# Output of a DFT surrogate for possibly hypothetical materials (not calculations)

Task: estimate the ML-r2SCAN+rVV10 with HSE06 band edges result for the V<sub>2</sub>C(010)/AlN(10-10) interface (remark: this method failed a lab check).
Answer: n-SBH 2.29 eV

Task: estimate the ML-r2SCAN+rVV10 with HSE06 band edges result for the HoMg(100)/BP(100) interface, lattice match 2 (remark: this method failed a lab check; 4f levels left out).
Answer: n-SBH 0.87 eV